Predictions of a model fitted to DFT for real and hypothetical materials (not calculations).

an ML model of a dielectric-dependent hybrid+SOC predicts that β-Al0.25In0.25Ga1.5O3/β-AlY0.5Ga0.5O3 on β-Ga2O3(001) (remark: this method failed a lab check) has a conduction-band offset (β-AlY<sub>0.5</sub>Ga<sub>0.5</sub>O<sub>3</sub> minus β-Al<sub>0.25</sub>In<sub>0.25</sub>Ga<sub>1.5</sub>O<sub>3</sub>) of 1.33 eV. ML-DFT (r2SCAN) gives Ir28Pd3Pt9 (C2/m) an estimated band gap of 0.00 eV. ML-r2SCAN+rVV10 gives RbCrSe2 (R3m) an estimated band gap of 1.17 eV. ML-r2SCAN+rVV10 gives P-6m2 MoC(10-10) on P-43m Cu3TaSe4(110) (remark: this method failed a lab check) a work of separation per unit area of 1.08 J/m2.